Within ML-r²SCAN+SOC, Sr3PF3 (Pm-3m) is found to have an energy separation of the spin-split valence bands of 0.00 meV.